# Estimates from a network trained on simulations for materials that may not exist

[ML-r2SCAN meta-GGA] MgCdBr4 (space group Cmcm): G-modulus = 10.6 GPa
[ML-r²SCAN+rVV10] MgSn3Te4 (space group Fmmm): G-modulus = 28.0 GPa
[ML-r2SCAN meta-GGA] Ba3Mn3Pb5O9 (space group Pmmn): G-modulus = 22.8 GPa
[ML-r²SCAN+rVV10] Ba2CdB6F24 (space group P-1): G-modulus = 12.7 GPa
[ML-r2SCAN meta-GGA] MgNi11Sn2Sb2 (space group C2/m): G-modulus = 59 GPa
[ML-r2SCAN meta-GGA] Sr2Pd6GeSb (space group C2/m): G-modulus = 23.3 GPa
[ML-DFT (PBEsol)] ZrMnSbN (space group P-3m1): G-modulus = 50 GPa
[ML-r2SCAN meta-GGA] La3PrSi2Mo2O16 (space group C2/c): G-modulus = 38.9 GPa
[ML-r2SCAN meta-GGA] Ga2V4S7 (space group Pbcm): G-modulus = 38.4 GPa
[ML-r²SCAN+rVV10] BaBe2Si2O7 (space group Pmn21): G-modulus = 73 GPa
[ML-r²SCAN+U+rVV10] CdMnSnO4 (space group P4122): G-modulus = 43.5 GPa
[ML-r2SCAN meta-GGA] Cu2PbSnSe3S (space group Pmn21): G-modulus = 20.3 GPa